Within ML-r2SCAN+rVV10 with HSE06 band edges, a Se_{Cd} center in orthorhombic Mg3CdSe4 [Pmn21] (remark: further charges may be stable) is found to have a transition level above valence band (+1/0) of 0.81 eV. Within ML-DD-RSH-CAM, S on P's site in IrPTe [Pbca] (remark: further charges may be stable) is found to have a transition level above valence band (+1/0) of 1.28 eV. Se on Sb's site in YNiSb [F-43m] was studied in ML-HSE (remark: further charges may be stable), where its transition level above valence band (+1/0) equals 0.37 eV. Within ML-r2SCAN with HSE06 band edges, interstitial Li in AgRh(SO4)2 [C2/m] (remark: further charges may be stable) is found to have a transition level above valence band (+1/0) of 2.36 eV. Within ML-r2SCAN with HSE06 band edges, a Hf_{i} center in tetragonal HfO2 [P42/mnm] (remark: further charges may be stable) is found to have a transition level above valence band (+1/0) of 4.82 eV. Within ML-DD-RSH-CAM, a Cl_{i} center in monoclinic Sb3O4Cl [P2/c] (remark: further charges may be stable) is found to have a transition level above valence band (+1/0) of 1.80 eV. Within ML-HSE, a V_{H} center in rhombohedral Ba2GaHO3 [R-3] (remark: further charges may be stable) is found to have a transition level above valence band (+1/0) of 3.23 eV. Within ML-r2SCAN with HSE06 band edges, As on N's site in Mg2AsN3 [Cmc21] (remark: further charges may be stable) is found to have a transition level above valence band (+1/0) of 1.09 eV. Within ML-r2SCAN+rVV10 with HSE06 band edges, a Sb_{Ga} center in hexagonal GaSb [P63mc] (remark: further charges may be stable) is found to have a transition level above valence band (+1/0) of 0.46 eV. Within ML-HSE, a Nb_{Hf} center in monoclinic Sr2NpHfS6 [P21/c] (remark: further charges may be stable) is found to have a transition level above valence band (+1/0) of 1.36 eV. Within ML-r2SCAN with HSE06 band edges, Pb on Sb's site in Bi3SbO7 [P-1] (remark: further charges may be stable) is found to have a transition level above valence band (+1/0) of 0.47 eV. N on O's site in SrTeO4 [Pbcn] was studied in ML-r2SCAN with HSE06 band edges (remark: further charges may be stable), where its transition level above valence band (+1/0) equals 1.16 eV. A F_{O} center in triclinic La2W2O9 [P-1] was studied in ML-r2SCAN with HSE06 band edges (remark: further charges may be stable), where its transition level above valence band (+1/0) equals 3.74 eV. Within ML-HSE, a Cr_{Ca} center in monoclinic Ba2Ca3Sb4 [P21/c] (remark: further charges may be stable) is found to have a transition level above valence band (+1/0) of 0.06 eV. Within ML-r2SCAN with HSE06 band edges, an As_{i} center in triclinic AgAsS2 [P-1] (remark: further charges may be stable) is found to have a transition level above valence band (+1/0) of 1.00 eV. Within ML-HSE, a Br_{Te} center in rhombohedral TlLuTe2 [R-3m] (remark: further charges may be stable) is found to have a transition level above valence band (+1/0) of 0.91 eV. Within ML-HSE, a F_{S} center in monoclinic Na3PaSn2S6 [C2/m] (remark: further charges may be stable) is found to have a transition level above valence band (+1/0) of 1.33 eV. A Zr_{Eu} center in tetragonal Li2EuGeS4 [I-42m] was studied in ML-DD-RSH-CAM (remark: further charges may be stable), where its transition level above valence band (+1/0) equals 2.59 eV. Within ML-HSE, a Cl_{S} center in monoclinic GeS2 [P21/c] (remark: further charges may be stable) is found to have a transition level above valence band (+1/0) of 2.10 eV. Within ML-DD-RSH-CAM, a Rh_{i} center in rhombohedral ScRhF6 [R-3] (remark: further charges may be stable) is found to have a transition level above valence band (+1/0) of 5.42 eV. A V_{K} center in monoclinic K(NH3)2I [C2/c] was studied in ML-r2SCAN with HSE06 band edges (remark: further charges may be stable), where its transition level above valence band (+1/0) equals 0.91 eV. Within ML-DD-RSH-CAM, a Mo_{V} center in tetragonal ScVO4 [I41/amd] (remark: further charges may be stable) is found to have a transition level above valence band (+1/0) of 4.33 eV. A Se_{i} center in cubic Sc2MgSe4 [Fd-3m] was studied in ML-HSE (remark: further charges may be stable), where its transition level above valence band (+1/0) equals 0.26 eV. Within ML-HSE, Ti on Al's site in Zn2AlO2N [Cmc21] (remark: further charges may be stable) is found to have a transition level above valence band (+1/0) of 3.18 eV.